AlY4SeS2 (space group P2/m)
functional: ML-DFT (r2SCAN)
formation energy: -1.7 eV/atom

ThLaB4C2 (space group R-3m)
functional: ML-DFT (r2SCAN)
formation energy: -0.5 eV/atom

Rh9PdMo2ZnBa2 (space group C2)
functional: ML-DFT-PBEsol
formation energy: -0.2 eV/atom

Sc18Sb15AsP2 (space group Pm)
functional: ML-DFT (r2SCAN)
formation energy: -1.2 eV/atom

La15PaSi10Tc (space group Pnma)
functional: ML-DFT-PBEsol
formation energy: -0.6 eV/atom

Bi3Ni3VCa2 (space group Cc)
functional: ML-DFT (r2SCAN)
formation energy: -0.4 eV/atom

Ta3Nb2Cr (space group C2/m)
functional: ML-DFT (r2SCAN)
formation energy: 0.1 eV/atom

Pd8CuSe15 (space group R3)
functional: ML-r2SCAN+rVV10
formation energy: -0.3 eV/atom

Ag3Rb2FrP2 (space group R-3m)
functional: ML-r2SCAN+rVV10
formation energy: -0.4 eV/atom

Zn3Cr2N4 (space group R-3m)
functional: ML-DFT (r2SCAN)
formation energy: -0.3 eV/atom

C11H17N5O5 (space group C2)
functional: ML-r2SCAN+rVV10
formation energy: -0.3 eV/atom

PtPd2Co2 (space group P-6m2)
functional: ML-DFT (r2SCAN)
formation energy: 0.0 eV/atom